# Surrogate-model predictions for known or invented materials (not simulated directly)

| formula | method | remark | work of separation per unit area [J/m2] |
|---|---|---|---|
| Pnma CaZrO3(100) on I-42d CuPN2(101) | ML-r²SCAN+rVV10 | this method failed a lab check | 1.78 |
| palmierite-type strontium orthovanadate (0001)/orthorhombic barium titanate (100) interface | ML-r²SCAN+rVV10 | this method failed a lab check | 1.26 |